ML estimates for materials that may not exist.

According to ML-HSE06 + SOC, the In<sub>0.75</sub>Al<sub>0.25</sub>As<sub>0.875</sub>Sb<sub>0.125</sub>/Al<sub>0.3125</sub>Ga<sub>0.6875</sub>As<sub>0.25</sub>Sb<sub>0.75</sub> interface (substrate: In<sub>0.75</sub>Al<sub>0.25</sub>As(001)) has an estimated second layer's gap of 0.98 eV.

According to ML-HSE06 + SOC, the InGaP (In content 50%)/InAlAs (In content 37.5%) interface (substrate: In<sub>0.25</sub>Ga<sub>0.75</sub>As(001)) has an estimated second layer's gap of 1.77 eV.

According to ML-HSE06 + SOC, the SiGe (Ge content 18.75%)/MgSTe (Te content 18.75%) interface (substrate: Ge(001)) has an estimated second layer's gap of 2.99 eV.

According to ML-HSE06 + SOC, In0.9375Ga0.0625P/In0.4375Al0.5625As on In0.25Al0.75As(001) has an estimated second layer's gap of 1.63 eV.